Calculated results with some random noise added

crystal	space group	system	theory	remark	migration energy barrier along the [0 0 1] direction [eV]
hafnium dioxide	Pca2$_1$	Al hopping between interstitial positions, polar orthorhombic, triply positive	approximate r2SCAN meta-GGA	1 of the search's elastic bands or relaxations gave no result, which could hide a lower path	2.35